A fitted model's guesses:

amorphous Si0.62Al0.34B0.04O1.81 / ML-r2SCAN (remark: a learned potential made the glass) / static relative permittivity 4.77
amorphous Hf0.46Nb0.27Zn0.27O1.865 / ML-r2SCAN (remark: a learned potential made the glass) / static relative permittivity 19.7